All values below are estimates from a machine-learned model of what the named method would give, not calculations or measurements. Some random noise has been added.

Note that the ML-estimated r²SCAN impurity-modified work of separation for TiN(001) in contact with MoSi2(001) across an interface containing 4.9e14 C atoms per square centimetre (remark: not checked against measurements) is about 1.2 J/m2.
The table lists the ML-estimated r2SCAN+rVV10 relaxed film-substrate work of separation for the Ce(111)-on-PtCoO2(11-20) interface carrying 9.2e14 atoms/cm² of Zr (remark: this method has passed no lab check, and failed one on pairs that react) as 2.2 J/m2.
Here the relaxed work of separation (cost per unit area of detaching the film, with the impurity on the more favourable face) for a film of Fe(110) on TiN(001) with 7.5 atoms/nm² of C at the interface (remark: this method has passed no lab check, and failed one on pairs that react) is given by ML-estimated r2SCAN+rVV10 as about 1.9 J/m2.
For a layer of Cr(110) on a substrate of YSi(111) with C at a dose of 3.7e14 cm^-2 sandwiched between them (remark: not checked against measurements), the ML-estimated r²SCAN work of separation after relaxation is 3.10 J/m2.
The ML-estimated r²SCAN value of the relaxed separation work (lower of the values for leaving the impurity on the film or on the substrate) for B-ended VB2(0001) covered first with 1.9 Mg atoms per square nanometre and then with Ag(111) (remark: not checked against measurements) is 1.2 J/m2.
Method: ML-estimated r2SCAN+rVV10; property: work of separation; structure: Sc(0001) deposited over Al at a dose of 1.4e15 cm^-2 on TiSi-ended Ti5Si3(0001) (remark: this method has passed no lab check, and failed one on pairs that react); value: 2.78 J/m2.
The work of adhesion (energy per area to part the interface into relaxed surfaces, leaving the impurity where the energy is lower) obtained with ML-estimated r2SCAN+rVV10 for Cu(001)/RuB2(110) with 10.2 atoms of Mg per square nanometre between film and substrate (remark: this method has passed no lab check, and failed one on pairs that react) is 2.89 J/m2.
Applied to the Ni(111)/IrO2(110) interface with 3.8 atoms/nm² of S (remark: this method has passed no lab check, and failed one on pairs that react), ML-estimated r2SCAN+rVV10 gives the relaxed interfacial work of separation as 1.9 J/m2.
According to ML-estimated r2SCAN+rVV10, the work of separation for an interface holding H at a coverage of 1 ML between Au(001) and Al-ended Nb2AlC(0001) (remark: this method has passed no lab check, and failed one on pairs that react) equals about 1.8 J/m2.
The value we adopt for the ML-estimated r2SCAN+rVV10 relaxed separation work of the Ti(0001)/ZnF2(100) interface with 5.5e14 atoms/cm² of S (remark: this method has passed no lab check, and failed one on pairs that react) is 2.18 J/m2.
The relaxed separation energy per unit area obtained with ML-estimated r2SCAN+rVV10 for Pd(001) bonded to RuO2(110) with Cl impurities at 1.2e15 cm⁻² in between (remark: this method has passed no lab check, and failed one on pairs that react) is 1.2 J/m2.
The ML-estimated r2SCAN+rVV10 functional places the interfacial work of separation (both surfaces relaxed, impurity retained by the one that binds it more strongly) for CuPd(110) in contact with Mo2N(001) across an interface containing 4.2e14 atoms/cm² of B (remark: this method has passed no lab check, and failed one on pairs that react) at 2.94 J/m2.
We report the ML-estimated r²SCAN work of separation for a layer of Cu(111) on a substrate of Si-ended La2SiO5(010) with 3.2e14 atoms/cm² of C sandwiched between them (remark: not checked against measurements) as 0.4 J/m2.
For Sn(100) bonded to YB6(111) with N at a dose of 2.6e14 cm^-2 in between (remark: this method has passed no lab check, and failed one on pairs that react), ML-estimated r2SCAN+rVV10 gives the impurity-modified work of separation as about 0.68 J/m2.
For the work of adhesion (energy per area to part the interface into relaxed surfaces, leaving the impurity where the energy is lower) of ZnO(11-20) covered first with a sheet density of 1.3e15 N atoms per cm² and then with Pd(111) (remark: this method failed a lab check: a work of adhesion's change between two substrates), ML-estimated r2SCAN+rVV10 yields 0.4 J/m2.
According to ML-estimated r2SCAN+rVV10, the relaxed separation work (lower of the values for leaving the impurity on the film or on the substrate) for the Cr(110)/C-ended WC(0001) interface with Ti at a coverage of 0.58 ML (remark: this method has passed no lab check, and failed one on pairs that react) equals about 3.5 J/m2.
